ScGeSbO₆ (P4₂nm), evaluated at temperature T = 300 K | ML-r2SCAN | isotopically pure lattice thermal conductivity: 21 W/(m K)
RhSn2 on ZnS(001) | ML-r2SCAN with HSE06 band edges (remark: this method failed a lab check) | electron barrier: 1.6 eV
La₄PNTe₂ (P2/m) | ML-r2SCAN+rVV10 | predicted band gap: 0.0 eV
Mn impurity in HCP Co at T = 550 K | ML-r2SCAN | free energy of segregation to grain boundaries: -0.2 eV
Si₅NiAl₄ (Ama2) | ML-r2SCAN | plasma frequency: 3.6 eV
Y₃Au₄Zn₂ (Imm2), (110) surface plane | ML-r2SCAN | work function: 3.6 eV
BSc₂N₃ (P-3m1), point defect Mg_B | ML-DD-RSH-CAM (remark: further charges may be stable) | transition level above valence band (0/-1): 0.1 eV
Yb₂YGa₈Ni₆ (C2/m) | ML-r2SCAN | bulk modulus: 112 GPa
AgTc deposited on a-Al₂O₃ | ML-r2SCAN (remark: a learned potential made the glass; this method failed a lab check) | effective work function: 4.0 eV
Bi2S3 (Pnma), interstitial H | an ML model of the study of a defect (r2SCAN+rVV10, against HSE06's band edges) (remark: further charges may be stable) | defect's formation energy in mid-gap, under the growth that favours it: 0.5 eV
InSiAs6Ru9O2 (P4/mmm), (103) surface | ML-r2SCAN+rVV10 | surface energy: 1.6 J/m2
RhAu₃Te₂ (C2/m) | ML-HSE06 | predicted band gap: 0.0 eV
FeTi₄Ge₂TaO₁₆ (C2/m) | ML-r2SCAN+U | bulk modulus: 233 GPa
Fe (110) (Im-3m)/AgInS₂ (110) (I-42d) interface | ML-r2SCAN+rVV10 with HSE06 band edges (remark: this method failed a lab check) | electron barrier: -0.2 eV
Li₂Mg₅S₆ (P4₂/nmc) | ML-r2SCAN | energy of formation: -1.6 eV/atom
Zn₄SeS₃ (P3₂21), (10-10) surface plane | ML-r2SCAN+rVV10 | surface energy: 0.6 J/m2
InGaSb₂ (Pna2₁) | ML-r2SCAN+rVV10 | shear modulus: 27 GPa
Ba4Au2O7 (P21/c) | ML-r2SCAN+U | energy of formation: -2.1 eV/atom
amorphous Hf53Nb40Sr7 oxide | ML-r2SCAN+rVV10 (remark: a learned potential made the glass) | density: 6.9 g/cm³
PrMg (111) (Pm-3m)/K₂PtS₂ (001) (Immm) junction | ML-r2SCAN+rVV10 (remark: this method failed a lab check) | work of separation: 0.9 J/m²
Y₂HoCrO₆ (P2₁/c), (111) surface plane | ML-r2SCAN (remark: 4f levels left out) | ionization energy: 5.0 eV
platinum (Pt) (Pm-3n), Sc in dilute solid solution | ML-r2SCAN | heat of solution from its element: -4.4 eV
Mg2Zr5O12 (P1) | ML-r2SCANh | static permittivity: 20
Ca₂Al₄Fe₃N₂ (R-3c) | ML-r2SCAN | plasma frequency: 1.8 eV